These calculated values have been blurred a little, so none is exact

crystal  symmetry  system  method  remark  result
cuprite (Cu$_2$O)  -  copper–oxygen divacancy  approximate HSE06  -  pair binding energy (isolated defects minus complex) for (V$_{Cu}$–V$_{O}$)$^{-1}$ formed from V$_{Cu}^{-1}$ + V$_{O}^{0}$ -0.5 eV
C  Fd$\bar{3}$m  substitutional tin paired with a native carbon interstitial  approximate HSE06  Sn_C–C_i(0) may not be converged  pair binding energy (isolated defects minus complex) for neutral defects 2.16 eV